Machine-learning estimates, not calculations

With ML-estimated HSE06, we obtain for the Mg-on-Zr substitution and the H_i defect side by side in Hf0.5Zr0.5O2 in hafnia's polar orthorhombic form, with Hf and Zr in alternate (001) planes (remark: shallow levels aren't counted) a -1/-3 thermodynamic level (from VBM) of 4.44 eV.
With estimated r2SCAN, we obtain for migration of interstitial silicon in GaAs [F-43m] (zinc-blende, charge +4) a hopping barrier for long-range diffusion of 1.69 eV.
With ML-predicted HSE06, we obtain for a nearest-neighbor pair of Te substituting for O and a N atom occupying an O site in monoclinic ZrO2 (remark: shallow levels aren't counted) a +3/+1 thermodynamic level (from VBM) of 1.87 eV.
With ML-HSE06, we obtain for C on Ga's site next to Te on As's site in CuAu-I ordered InGaAs2 (an ordered alloy) a binding energy (positive if they attract) (C_Ga(+1) + Te_As(+1) → C_Ga–Te_As(+2)) of -0.28 eV.
With estimated HSE06, we obtain for one P atom in place of a host Zn atom paired with the Mo-on-Zn substitution at nearest-neighbour distance in zinc-blende ZnSe a binding energy of the pair in charge state +2 of -0.13 eV.
Calculations on Ru migration by the interstitial mechanism in ZnO [P63mc] (wurtzite, charge +1) with ML-estimated HSE06 yield a rate-limiting migration barrier of 0.85 eV.
Calculations on a nearest-neighbor pair of a V_Te vacancy and an Y atom occupying a Cd site in sphalerite-type CdTe with surrogate HSE06 (remark: shallow levels aren't counted) yield a location of ε(+1/0) above the valence band edge of 1.46 eV.
Calculations on a complex of a Ba atom occupying a Ga site and Sc at a Ga site in wurtzite GaN [P63mc] with surrogate HSE06 yield a binding energy evaluated at the conduction band's bottom of 0.08 eV.
Calculations on a complex of I at an O site and Na replacing a Hf atom in monoclinic HfO2 with ML-HSE06 yield a binding energy (positive if they attract) (I_O(+1) + Na_Hf(-1) → I_O–Na_Hf(0)) of 3.13 eV.
With ML-estimated r2SCAN, we obtain for the Ge interstitial in the +1 charge state in Si3N4 (β-phase) a migration barrier of 0.09 eV.
Calculations on Fe in place of one Al atom next to a V_N vacancy in wurtzite AlN [P63mc] with surrogate HSE06 (remark: shallow levels aren't counted) yield a transition level above valence band (+1/0) of 2.17 eV.
Calculations on a nearest-neighbor pair of Pt on the Ge site and N replacing a Ge atom in germanium with ML-estimated HSE06 yield a binding energy (positive if they attract) (Fermi level at mid-gap) of 1.4 eV.
Calculations on the Mn_In-P_O pair in bixbyite In2O3 with ML-estimated HSE06 yield a complex binding energy for total charge +1 of 1.1 eV.
Calculations on Ti on the La site paired with a vacancy on the O site in hexagonal La2O3 with surrogate HSE06 yield an association energy for Ti_La(0) + v_O(0) → Ti_La–v_O(0) of 0.22 eV.
Calculations on In on Si's site next to S on Si's site in 4H-SiC with ML-estimated HSE06 yield a pair binding energy (In_Si(-1) + S_Si(0) → In_Si–S_Si(-1)) of 0.31 eV.
With ML-estimated HSE06, we obtain for the nearest-neighbour pair of F occupying one N site and Cl on the N sublattice in sinoite (Si2N2O) a Fermi-level-dependent binding energy at the conduction band's bottom of -0.6 eV.